Output of a DFT surrogate (not calculations):

KPt₂S₃ (R3̄m, No. 166)
functional: ML-DFT-r2SCAN
mean lattice thermal conductivity with one isotope of each element at 300 K by the Boltzmann equation in r2SCAN: 3.6 W/(m K)

Ag₃Sc₂GeSe₆ (C2/m, No. 12), v(Ge)×, Ge-rich limit
functional: ML-r2SCAN+rVV10
formation energy: 1.37 eV

interface of Al₀.₀₆₂₅Ga₀.₉₃₇₅As₀.₅Sb₀.₅ with InGaAs (In fraction 0.5), pseudomorphic on InAs₀.₈₇₅P₀.₁₂₅(001)
functional: ML-HSE06 with spin–orbit coupling
remark: this method failed a lab check
hole barrier from the first layer into the second: 0.28 eV

Ca₆TaSbAs₃P₃O₂ (P1, No. 1)
functional: ML-DFT-r2SCAN
remark: without LO-TO splitting
highest zone-center phonon: 617 cm⁻¹